Estimated by a model fitted to DFT

zincblende GaSb (F4̄3m, cubic), migration of the Sc_{Ga}–Va_{Ga} pair, charge state -3; ML-predicted r²SCAN; migration barrier 1.9 eV